Machine-learning estimates (not simulated directly).

BaC [Cm] | ML-DFT-r2SCAN | cohesive energy with spin-orbit coupling 4.90 eV/atom
WRh3NbTa [P4/mmm] | ML-DFT-r2SCAN | cohesive energy with spin-orbit coupling 6.64 eV/atom
SrBa4Te2 [Ima2] | ML-DFT-r2SCAN | cohesive energy with spin-orbit coupling 3.18 eV/atom
ordered Sr1.5Ca3.5O2 [C2/m] | ML-DFT-r2SCAN | cohesive energy with spin-orbit coupling 3.89 eV/atom